# Neural-network predictions for materials that may not exist (not simulated directly)

Q: What does ML-r2SCAN+U and HSE06 give for Al3Nb2O12Sb (Cmmm)?
A: The electronic permittivity is 4.22.